Machine-learning estimates, not calculations

ML-estimated r2SCAN+rVV10 run on tetragonal W₅Si₃(100)/cubic Ca₃PN(110) interface (remark: this method failed a lab check: work of separation) finished: interfacial work of separation = 2.4 J/m^2
ML-estimated r2SCAN+rVV10 run on orthorhombic PtSi(011)/trigonal Sb₂Te(0001) interface finished: interfacial work of separation = 0.8 J/m^2